## monoclinic Mg2O4Zr (space group C2/m), V_Zr defect
ML-r2SCAN with HSE06 band edges results
remark: further charges may be stable
ε(0/1-) − Ev: 1.64 eV

## orthorhombic Cu2S2SiTe2Zn (space group Fmm2), Li_Zn defect
ML-r2SCAN with HSE06 band edges results
remark: further charges may be stable
ε(0/1-) − Ev: 0.04 eV

## Ga4SnSe7 (space group Pc), Se on Ga's site
ML-HSE06 results
remark: further charges may be stable
ε(0/1-) − Ev: 0.93 eV

## hexagonal MoS2 (space group P63/mmc), N_S defect
ML-r2SCAN+rVV10 with HSE06 band edges results
remark: further charges may be stable
ε(0/1-) − Ev: 0.17 eV